Machine-learning estimates, not calculations

Task: estimate the ML-predicted r²SCAN+rVV10 result for P-6m2 WN(0001) on P4132 Ta3Al2C(100).
Answer: separation work 6 J/m2

Task: estimate the ML-predicted r²SCAN+rVV10 result for TiN(001) on an AlN(11−20) substrate (remark: this method failed its lab check).
Answer: ideal work of separation (W_sep) 1.4 J/m2

Task: estimate the ML-predicted r²SCAN+rVV10 result for an A15 Nb3Au(100)/orthorhombic NiSi(001) junction.
Answer: separation work 4.5 J/m2

Task: estimate the ML-predicted r²SCAN+rVV10 result for a columbite CaNb2O6(100)/orthorhombic LaInO3(110) junction.
Answer: separation work 1.6 J/m2

Task: estimate the ML-predicted r²SCAN+rVV10 result for a 1T'-MoTe2(001)/WC-type MoP(10-11) junction.
Answer: separation work 1.4 J/m2

Q: What does ML-predicted r²SCAN+rVV10 give for a cubic ZrRu(100)/hexagonal Ru(0001) junction?
A: The separation work is 4.7 J/m2.

Q: What does ML-predicted r²SCAN+rVV10 give for P213 PdGa(111) on P63/mmc WSe2(0001) (remark: this method failed a lab check: work of separation)?
A: The separation work is 0.9 J/m2.

Task: estimate the ML-predicted r²SCAN+rVV10 result for a cubic Co2MnSi(111)/hexagonal TaSi2(0001) junction.
Answer: separation work 4.5 J/m2

Q: What does ML-predicted r²SCAN+rVV10 give for a tetragonal MnPd(101)/trigonal BaMg2As2(0001) junction (remark: this method failed a lab check: work of separation)?
A: The separation work is 1.8 J/m2.

Task: estimate the ML-predicted r²SCAN+rVV10 result for Fm-3m SrS(100) on C2/m Zn2V2O7(110).
Answer: separation work 0.7 J/m2

Task: estimate the ML-predicted r²SCAN+rVV10 result for a ZrSi2-type HfGe2(010)/rhombohedral KErTe2(11-20) junction (remark: this method failed a lab check: work of separation).
Answer: separation work 1 J/m2

Q: What does ML-predicted r²SCAN+rVV10 give for a η′-Cu6Sn5(110)/tetragonal Ni3P(101) junction?
A: The separation work is 2.3 J/m2.

Q: What does ML-predicted r²SCAN+rVV10 give for K(110) on a β-gallia-structured Ga2O3(010) substrate (remark: this method failed a lab check: a work of adhesion's change between two substrates)?
A: The ideal work of separation (W_sep) is 1.5 J/m2.

Q: What does ML-predicted r²SCAN+rVV10 give for a cubic TmAu(110)/hexagonal PdTe(10-11) junction?
A: The separation work is 2.2 J/m2.

Q: What does ML-predicted r²SCAN+rVV10 give for R-3m As(0001) on P-3m1 HfS2(0001) (remark: this method failed a lab check: work of separation)?
A: The separation work is 0.4 J/m2.

Task: estimate the ML-predicted r²SCAN+rVV10 result for a trigonal Ti2O(0001)/antiperovskite K3AuO(110) junction (remark: this method failed a lab check: work of separation).
Answer: separation work 0.9 J/m2